# A fitted model's guesses

ML-r2SCAN+rVV10 run on barium selenide [Pnma] finished: estimated band-gap energy = 2.1 eV
ML-r2SCAN+rVV10 run on Cs2Si3(111) surface [Fmmm] finished: ionization energy = 2.4 eV
ML-r²SCAN run on Ru3Ge4Bi3(211) surface [Im-3m] finished: adsorption energy E_ads of C at the r2SCAN level = 2.9 eV
ML-r2SCAN+U run on TlMnP3O9 [Pnma] finished: heat of formation = -2.3 eV per atom